All values below are estimates from a machine-learned model of what the named method would give, not calculations or measurements. Some random noise has been added.

Density functional theory with estimated HSE06 puts the defect-pair binding energy (all species neutral, positive for attraction) for a complex of Ca substituting for La and As on the O sublattice at nearest-neighbour separation in rhombohedral LaAlO3 at 1.1 eV.
The estimated HSE06 defect-pair binding energy for the product of interstitial Nb falling into a single O vacancy in Sc2O3 (remark: all defects neutral) is 1.2 eV.
In the case of interstitial O directly beside a single O interstitial in ZnSe, the neutral-pair binding energy from estimated HSE06 is 1.77 eV.
For As at a site normally held by Si and Cr at an interstitial site on neighbouring sites in SiC (F-43m), we find the estimated HSE06 complex binding energy (sum of the two neutral formation energies minus that of the neutral pair) to be 0.8 eV.
If you need the neutral-pair binding energy (positive when the pair is more stable than its separate neutral parts) for Sb at a site normally held by Se immediately neighbouring a vacant W site in monolayer WSe2, estimated HSE06 gives 1.18 eV.
If you need the neutral binding energy (referenced to the two isolated neutral defects, positive if pairing is favoured) for a pair of adjacent defects in monolayer MoSe2 comprising Bi occupying one Se site and the Na adatom, estimated HSE06 gives 1.2 eV.
The defect-pair binding energy (all species neutral, positive for attraction) obtained with estimated HSE06 for substitutional F on the O site with P substituting for O as its nearest neighbour in wurtzite ZnO is 1.94 eV.
The short answer is that the estimated HSE06 defect-defect binding energy for interstitial Co with substitutional Re on the Si site as its nearest neighbour in 3C-SiC (remark: all defects neutral) is 2.5 eV.
